RaSiP2 in I-42d, tetragonal by ML-r²SCAN (remark: without LO-TO splitting) → highest phonon wavenumber at q = 0 (without LO–TO splitting) 475 cm⁻¹
Si2TeSe3 in P42nm, tetragonal by ML-HSE06 → predicted band gap Eg 1.77 eV
IrSb on top of SiO2 by ML-r²SCAN (remark: a learned potential made the glass) → work of separation with slabs frozen at the interface geometry 0.04 J/m^2
two-layer Ni(OH)2 by ML-r2SCAN+rVV10 (remark: this method failed a lab check) → work of separation 0.643 J/m^2
Tl8Ge2As2PtRh in P-1, triclinic by ML-HSE06 → predicted band gap Eg 0.00 eV
Ca2SeS2O3 in P-42m, tetragonal by ML-HSE06 with spin-orbit coupling where it matters, averaged at 300 K, over all directions → HSE06 mean hole effective mass mh* 1.43 m_e
Pt in Fm-3m, cubic, isolated Ba solute atom by ML-r²SCAN → solution enthalpy referenced to the pure solute element 1.43 eV
Pd5As3(100) slab in Pbam, orthorhombic by ML-r²SCAN → DFT-r2SCAN adsorption energy of atomic hydrogen -0.08 eV
Li9MnFe3O12 in P-1, triclinic by ML-r2SCAN+U+rVV10 → predicted band gap Eg 0.87 eV
Ho2AgIn5(111) slab in Pbam, orthorhombic by ML-r²SCAN → γ_surf 0.93 J/m^2
InAs1−xPx (x = 0.8125)/In0.9375Al0.0625As0.6875Sb0.3125 heterojunction on InAs0.6875Sb0.3125(001) by ML-HSE06 + SOC (remark: this method failed a lab check) → conduction band discontinuity ΔEc (positive if higher in In0.9375Al0.0625As0.6875Sb0.3125) -0.17 eV
C38Co48Y14 glass (2.527 g/cm3) by ML-r2SCAN+rVV10 (remark: a learned potential made the glass) → formation energy E_f 0.18 eV atom⁻¹
1L MoSi2N4/1T-TaS2 interface by ML-r2SCAN+rVV10 with HSE06 band edges (remark: this method failed a lab check) → n-type barrier height 1.60 eV
InP/In0.4375Al0.25Ga0.3125P on In0.75Al0.25As(001) by ML-HSE06 + SOC (remark: this method failed a lab check) → valence band discontinuity ΔEv (positive if higher in InP) -0.10 eV
ScPd12B6 in Cmc21, orthorhombic by ML-r²SCAN → unscreened plasma frequency 2.89 eV
FeSnSbO6 in P42nm, tetragonal by ML-r2SCAN+U and HSE06 → static dielectric constant 13.6
CdGeAs2(100)/Si3Ge(112) [diamond structure (110)] interface by ML-r2SCAN+rVV10 (remark: this method failed a lab check) → work of separation 1.62 J/m^2
VTa5Rh6 in Immm by ML-r²SCAN → unscreened plasma frequency 3.91 eV
LiLu2CuSe4 in C2, monoclinic by ML-r2SCAN+rVV10 → bulk elastic modulus 60 GPa
BaCu2Se2 in Pnma, Cs on Ba's site by ML-HSE06 (remark: further charges may be stable) → transition level ε(0/-1) measured from the VBM 0.00 eV
Fe5Ge2H(321) slab in I4/mcm, tetragonal by ML-r²SCAN → work function 4.45 eV
CaAgSbTe3 in P21/m, monoclinic, Sb-on-Ca antisite by ML-r2SCAN+rVV10 with HSE06 band edges (remark: further charges may be stable) → transition level ε(+1/0) measured from the VBM 0.69 eV
largely disordered Tl3Mg on amorphous Al2O3 with 4.5 O/nm² between them by ML-r²SCAN (remark: a learned potential made the glass; this method failed a lab check) → effective metal work function 4.62 eV
alpha-Al, isolated Mn solute atom by ML-r²SCAN → solution enthalpy referenced to the pure solute element -0.61 eV
MgO(100) grown on Sr3V2O8(0001) by ML-r2SCAN+rVV10 with HSE06 band edges → valence band discontinuity ΔEv (positive if higher in MgO) 0.94 eV
NiF2(10-11) slab in R-3m, rhombohedral, from the bulk band edges by ML-r2SCAN+U+rVV10 → VBM depth below vacuum 8.86 eV
NaKCa2Br6 in R3, rhombohedral by ML-r2SCAN+rVV10 → hole effective mass mh* 6.9 m_e
Ruddlesden-Popper SrHo2Al2O7 by ML-r2SCANh → ε_inf 3.69
Na4Cd3P3O12Cl in P1, triclinic by ML-HSE06 → predicted band gap Eg 4.77 eV
amorphous SiO2/HfO2 with an oxide layer of 75% Ti and 25% Ga by ML-r²SCAN (remark: a learned potential made the glass; this method failed a lab check; the HfO2 is largely crystalline) → shift in threshold voltage -0.010 V
FeY8 in I4/mmm, tetragonal by ML-r²SCAN → predicted band gap Eg 0.00 eV
1L BiOCl/RuAl(110) interface by ML-r2SCAN+rVV10 → unrelaxed interfacial cleavage energy 0.52 J/m^2